{"compound": "rhombohedral CoRe(BO₃)₂", "space_group": "R-3", "method": "ML-r²SCAN+U and HSE06", "lattice contribution to the static dielectric constant": 4.8}